Output of a DFT surrogate for real and hypothetical materials.

According to ML-r²SCAN, tetragonal Y4MoPd3 (space group P4/mmm, #123) has an imaginary part of the relative permittivity at 633 nm of 14.

At the ML-r²SCAN level, orthorhombic CoPt5 (space group Cmmm, #65) shows an imaginary part of the relative permittivity at 633 nm of 29.

At the ML-r²SCAN level, hexagonal Ta4MoGeC2 (space group P-6m2, #187) shows an imaginary part of the relative permittivity at 633 nm of 24.

At the ML-r²SCAN level, orthorhombic dihafnium silicide (space group Pnma, #62) shows an imaginary part of the relative permittivity at 633 nm of 20.